KZnH$_{3}$ (P2$_{1}$/c, no. 14)
functional: ML-DFT (r2SCAN)
remark: without LO-TO splitting
highest zone-center phonon frequency: 1767 cm⁻¹

MnPdAuO$_{6}$ (P$\bar{3}$1c, no. 163)
functional: ML-DFT (r2SCAN)
hole mass: 3.11 m_e

Gd$_{2}$O$_{3}$(110) [Ia$\bar{3}$] contacted by CoSi(100) [P2$_{1}$3]
functional: ML-r2SCAN+rVV10 with HSE06 band edges
remark: this method failed a lab check; 4f levels left out
electron barrier: 1.91 eV

Li4Zn3S5 (Pnma)
functional: ML-DFT (r2SCAN)
electronic permittivity by r2SCAN: 4.59